Machine-learning estimates, not calculations

CuAu (101)/NbB (010) | surrogate r2SCAN+rVV10 (remark: this method has passed no lab check, and failed one on pairs that react) | work of separation: 3.51 J m-2
film of tetragonal Ba2CaWO6 (110) on cubic Ba2MgWO6 (100) | surrogate r2SCAN+rVV10 | work of separation: 2.88 J m-2
film of trigonal CaMg2N2 (0001) on β-PbF2 (111) | surrogate r2SCAN+rVV10 | work of separation: 0.79 J m-2
Ce (001)/N-terminated Ta2N (0001) | surrogate r2SCAN+rVV10 (remark: this method has passed no lab check, and failed one on pairs that react) | work of separation: 3.63 J m-2
film of SnSe (100) (Pnma) on half-Heusler LiZnP (110) | surrogate r2SCAN+rVV10 | work of separation: 0.54 J m-2
R-3m Sr2NI(0001) on Fd-3m Lu2Ti2O7(110) | surrogate r2SCAN+rVV10 | work of separation: 0.2 J m-2
Pa-3 PdAs2(111) on P4/nmm LaOF(101) | surrogate r2SCAN+rVV10 (remark: this method failed a lab check: work of separation) | work of separation: 1.06 J m-2
film of tetragonal Sn (110) on rhombohedral GaF3 (0001) | surrogate r2SCAN+rVV10 (remark: this method failed a lab check: work of separation) | work of separation: 1.21 J m-2
film of fcc Au (111) on CaFe2O4-type SrIn2O4 (100) | surrogate r2SCAN+rVV10 (remark: this method failed a lab check: work of separation) | work of separation: 1.27 J m-2
film of tetragonal Pd4Se (110) on cubic ScAs (100) | surrogate r2SCAN+rVV10 | work of separation: 2.37 J m-2
film of orthorhombic FeAl6 (100) on body-centered tetragonal In (001) | surrogate r2SCAN+rVV10 | work of separation: 1.29 J m-2
film of cubic YPd3 (100) on B2 TiTc (100) | surrogate r2SCAN+rVV10 | work of separation: 4.17 J m-2
film of orthorhombic Nb3B4 (001) on tetragonal CuAu (001) | surrogate r2SCAN+rVV10 | work of separation: 4.08 J m-2
film of α2-Ti3Al (20-21) on orthorhombic Pd2B (101) | surrogate r2SCAN+rVV10 | work of separation: 4.13 J m-2
film of TaN (10-11) (P-6m2) on hexagonal MoS2 (0001) | surrogate r2SCAN+rVV10 (remark: this method failed a lab check: work of separation) | work of separation: 1.87 J m-2
film of cubic YPt3 (110) on tetragonal Ba4Sb2O (001) | surrogate r2SCAN+rVV10 (remark: this method failed a lab check: work of separation) | work of separation: 2 J m-2